# Output of a DFT surrogate for materials that may not exist

compound & space group & method & hole mass [m_e] \\
\hline
C₂₄H₁₄Pd₁₂N₄O₈Rh₂ & P1̄ & ML-r2SCAN+rVV10 & 2.81 \\
BiLuO2Se & Cmcm & ML-r2SCAN & 0.79 \\
Cs3ThF7 & P-3 & ML-r2SCAN & 19.6 \\
GaCl₂F & P1̄ & ML-r2SCAN & 3.4 \\
YCu2ScTe4 & P31m & ML-r2SCAN+rVV10 & 0.36 \\
Li3La2Si4GeO14 & P-1 & ML-r2SCAN & 12.4 \\
C₆H₆BrO & P3₂ & ML-r2SCAN+rVV10 & 6.7 \\
Li3VSe4 & I-42m & ML-r2SCAN+rVV10 & 1.44 \\